Machine-learning estimates, not calculations

We ran ML-predicted HSE06 on a K_i interstitial beside Mn in place of one Al atom in theta-Al2O3 and found that its neutral-state association energy is 4.17 eV. We ran ML-estimated HSE06 on a complex of substitutional As on the Si sublattice and C at a Si site in β-Si3N4 and found that its binding energy (positive if they attract) (between neutral defects) is 1.16 eV. We ran ML-estimated HSE06 on a nearest-neighbor pair of Sb in place of one Si atom and a F_O substitution in α-quartz SiO2 and found that its energy released by the reaction F_O(+1) + Sb_Si(-1) → F_O–Sb_Si(0) is 3.85 eV. We ran surrogate HSE06 on the nearest-neighbour pair of Ti substituting for Zn and a single N interstitial in InGaZnO4 (P2/m) (an ordered alloy) and found that its binding energy evaluated at the conduction band's bottom is 1.51 eV. When Cl substituting for Si paired with S at a Si site in 3C-SiC is calculated with estimated HSE06, the binding energy (positive if they attract) (Cl_Si(0) + S_Si(+1) → Cl_Si–S_Si(+1)) is 1.65 eV. We ran estimated r2SCAN on Ti substituting Ga and migrating via a Ga vacancy, q = 0 in zinc-blende GaSb and found that its diffusion barrier is 1.6 eV. We ran ML-HSE06 on an extra Cr atom between lattice sites paired with a vacancy left by a missing La atom at nearest-neighbour distance in rhombohedral LaAlO3 (remark: shallow levels aren't counted) and found that its thermodynamic +1/0 level above the valence band is 1.19 eV. We ran surrogate HSE06 on a Ga_Zr substitution paired with Sn in place of one Zr atom in monoclinic ZrO2 (P21/c) and found that its binding energy for Ga_Zr(+1) + Sn_Zr(+1) → Ga_Zr–Sn_Zr(+2) is 0.29 eV. We ran surrogate HSE06 on a complex of the Al-on-Si substitution and Sn occupying one Ge site at nearest-neighbour separation in zinc-blende SiGe (an ordered alloy) and found that its binding energy (positive if they attract) (between neutral defects) is -0.05 eV. We ran estimated HSE06 on a nearest-neighbor pair of a S atom occupying an O site and B on the Hf site in polar orthorhombic HfO2 and found that its binding energy (positive if they attract) (between neutral defects) is 2.79 eV. We ran ML-HSE06 on a Cl_i interstitial beside lithium substituting for gallium in wurtzite GaN (P63mc) and found that its binding energy (Fermi level at mid-gap) is 2.43 eV. When a tantalum substitutional on molybdenum adjacent to an interstitial vanadium atom in molybdenite (MoS2) (P6_3/mmc, No. 194) is calculated with estimated HSE, the association energy for neutral defects (isolated defects minus complex) is 1.81 eV. We ran estimated HSE06 on the As_O-As_Ti complex in anatase TiO2 (I41/amd) (remark: shallow levels aren't counted) and found that its 0/-2 charge-state transition energy above the VBM is 3.47 eV. We ran ML-predicted HSE06 on the Fe_i-Mn_i pair in diamond and found that its pair binding energy for a Fermi level at the conduction band's bottom is 2.57 eV. When the Co interstitial as a nearest neighbour of F occupying one Si site in diamond cubic Si (Fd-3m) is calculated with estimated HSE06, the binding energy (positive if they attract) (F_Si(+1) + Co_i(+1) → F_Si–Co_i(+2)) is 0.6 eV. When the +1 state of Ga(i) in AlAs (F-43m) (zinc-blende) is calculated with ML-HSE06, the diffusion barrier is 1.22 eV.